Machine-learning estimates, not calculations

1. Pt₂Ge(112̄1)/K₃As(101̄0) interface: ML-predicted r2SCAN+rVV10 (remark: this method failed a lab check: work of separation) work of separation (WoS) 1.1 J/m2
2. CoSi₂(110)/W₂C(010) interface: ML-predicted r2SCAN+rVV10 work of separation (WoS) 4.23 J/m2
3. Pm-3m YZn(111) on P-3m1 MgI2(0001): ML-predicted r2SCAN+rVV10 (remark: this method failed a lab check: work of separation) work of separation (WoS) 0.45 J/m2
4. AgMg(110) on top of Nb₂O₅(100): ML-predicted r2SCAN+rVV10 (remark: this method failed a lab check: a work of adhesion's change between two substrates) interfacial cleavage energy 1.35 J/m2
5. I41md TaAs(101) on P4/mbm Mo3B2(201): ML-predicted r2SCAN+rVV10 work of separation (WoS) 3.68 J/m2
6. La(001) on Ti-ended Ti2SC(0001) (211 MAX structure): ML-predicted r2SCAN+rVV10 (remark: this method has passed no lab check, and failed one on pairs that react) interfacial cleavage energy 2.38 J/m2
7. Al(111) on top of C-terminated Ti₃AlC(111): ML-predicted r2SCAN+rVV10 (remark: this method has passed no lab check, and failed one on pairs that react) interfacial cleavage energy 3.11 J/m2
8. Mo₃Si(110)/Al₂TiO₅(010) interface: ML-predicted r2SCAN+rVV10 (remark: this method failed a lab check: work of separation) work of separation (WoS) 1.83 J/m2
9. Pm-3m ErMg(111) on P63mc GaN(10-10): ML-predicted r2SCAN+rVV10 (remark: this method failed a lab check: work of separation) work of separation (WoS) 2.82 J/m2
10. R-3m Pt3Te4(0001) on I41/amd Mg2NF(001): ML-predicted r2SCAN+rVV10 (remark: this method failed a lab check: work of separation) work of separation (WoS) 0.49 J/m2
11. SrZnO₂(101)/Ca₂ZnN₂(110) interface: ML-predicted r2SCAN+rVV10 work of separation (WoS) 0.95 J/m2
12. P63/mmc PdTe(0001) on Fd-3m Bi2Ru2O7(110): ML-predicted r2SCAN+rVV10 work of separation (WoS) 1.59 J/m2